compound, symmetry, case, theory, work function Φ [eV]
intermetallic Mg2PdAl (331), F-43m, -, ML-PBEsol, 3.77
vanadium zinc carbide V3ZnC2, Imm2, (010) face, ML-r2SCAN, 4.10
SmPd3S4, Pm-3n, (211) surface, ML-r2SCAN, 4.97
Sc, Fm-3m, (111) surface, ML-r2SCAN, 3.69